ML estimates for real and hypothetical materials.

Crystal & Space group & Method & Remark & Highest-frequency Γ mode without LO–TO splitting [cm⁻¹] \\
\hline
Ba$_3$Sb$_{14}$ & #2 & ML-r2SCAN & without LO-TO splitting & 175 \\
Ni$_2$CuAs$_2$O$_8$ & #14 & ML-r2SCAN+U & without LO-TO splitting & 874 \\
AuYTe$_2$ & #160 & ML-r2SCAN+rVV10 & without LO-TO splitting & 175 \\
YScO$_4$ & #10 & ML-r2SCANh & without LO-TO splitting & 943 \\
Nb$_7$Ti$_2$O$_9$ & #123 & ML-r2SCAN+U & without LO-TO splitting & 628 \\
BaCs2SnSeS3 & P1 & ML-r2SCAN & without LO-TO splitting & 347 \\
Ba5(BO3)3F & C2/c & ML-r2SCAN & without LO-TO splitting & 1283 \\
W$_3$MoK$_4$O$_{14}$ & #25 & ML-r2SCAN & without LO-TO splitting & 986 \\
PtO$_2$ & #8 & ML-r2SCAN & without LO-TO splitting & 636 \\
AuRuO3 & P42/mnm & ML-r2SCAN & without LO-TO splitting & 701 \\
GaZnON & #156 & ML-r2SCAN & without LO-TO splitting & 672 \\
CaHgO2 & R3m & ML-r2SCAN & without LO-TO splitting & 593 \\
TlAgTe$_2$O$_8$ & #12 & ML-HSE06 & without LO-TO splitting & 813 \\
MnLiP$_3$O$_9$ & #2 & ML-r2SCAN & without LO-TO splitting & 1288 \\
RhSbO$_4$ & #109 & ML-r2SCAN & without LO-TO splitting & 775 \\
Cu2SiO4 & I-42d & ML-r2SCAN+U & without LO-TO splitting & 952 \\